Approximate values from a learned model for materials that may not exist

Task: estimate the ML-r2SCAN+rVV10 result for orthorhombic SbNTe$_{2}$Cl$_{6}$ (No. 71).
Answer: m$_{e}$* 0.75 mₑ

Task: estimate the ML-r2SCAN+rVV10 result for triclinic cyclopentadienylzirconium tribromide (No. 2).
Answer: m$_{e}$* 8.7 mₑ